Neural-network predictions for real and hypothetical materials (not simulated directly)

Task: estimate the ML-r²SCAN result for Al2Sr3Ge3 (Pnma, No. 62).
Answer: bulk modulus 45.4 GPa

Q: What does ML-r2SCAN+U give for Fe3NiO6 (P1, No. 1)?
A: The bulk modulus is 195 GPa.

Task: estimate the ML-r2SCAN+U result for CaBaF5 (P212121, No. 19).
Answer: bulk modulus 54 GPa

Task: estimate the ML-r²SCAN result for VHf4C5 (C2/m, No. 12).
Answer: bulk modulus 251 GPa